Machine-learning estimates, not calculations

V(100) on top of HfC(100) by estimated r2SCAN+rVV10 → ideal work of separation 3.4 J m⁻²